Machine-learning estimates, not calculations

1. Fm-3m Pd(100) on Pm-3m ScAl3(110): estimated r²SCAN+rVV10 work of separation 4.78 J/m²
2. tetragonal ZrO₂(101) with a monoclinic MgV₂O₆(001) overlayer: estimated r²SCAN+rVV10 work of separation 1.44 J/m²
3. hexagonal WC(112̄0) with an orthorhombic V₂C(110) overlayer: estimated r²SCAN+rVV10 work of separation 5.13 J/m²
4. tetragonal Gd₂BiO₂(101) with an orthorhombic Mo₂C(101) overlayer: estimated r²SCAN+rVV10 work of separation 2.42 J/m²
5. tetragonal In(110) with a tetragonal Nb₅Si₃(100) overlayer: estimated r²SCAN+rVV10 work of separation 2.58 J/m²
6. cubic Cu₃VSe₄(100) with a cubic Mo₃Ge(100) overlayer: estimated r²SCAN+rVV10 (remark: this method failed a lab check: work of separation) work of separation 1.83 J/m²
7. rhombohedral MgPdF₆(0001) with a hexagonal BaAgSb(0001) overlayer: estimated r²SCAN+rVV10 work of separation 2.58 J/m²
8. Ca(001) deposited on Sr-ended SrZrO₃(101) (orthorhombic perovskite structure): estimated r²SCAN+rVV10 (remark: this method failed a lab check: a work of adhesion's change between two substrates) work of separation 0.63 J/m²
9. cubic BaZrO₃(110) with a cubic Li₃NbO₄(110) overlayer: estimated r²SCAN+rVV10 work of separation 0.9 J/m²
10. hexagonal TaB₂(101̄1) with an orthorhombic WP₂(021) overlayer: estimated r²SCAN+rVV10 work of separation 1.57 J/m²
11. P63/mmc V2AlC(0001) on Pnma Ru4Si3(010): estimated r²SCAN+rVV10 work of separation 5.24 J/m²
12. orthorhombic Y₃Ge₅(001) with a cubic ScPt(111) overlayer: estimated r²SCAN+rVV10 work of separation 2.5 J/m²
13. hexagonal TaSi₂(0001) with a hexagonal MoP(0001) overlayer: estimated r²SCAN+rVV10 work of separation 5.19 J/m²
14. hexagonal KSnAs(101̄0) with a cubic Fe₃Al(100) overlayer: estimated r²SCAN+rVV10 (remark: this method failed a lab check: work of separation) work of separation 1.96 J/m²
15. orthorhombic Cu₂CdGeS₄(010) with a rhombohedral LaCuO₂(011̄2) overlayer: estimated r²SCAN+rVV10 work of separation 0.71 J/m²
16. hexagonal InGaO₃(112̄0) with a tetragonal ZnAl₂Te₄(100) overlayer: estimated r²SCAN+rVV10 work of separation 0.65 J/m²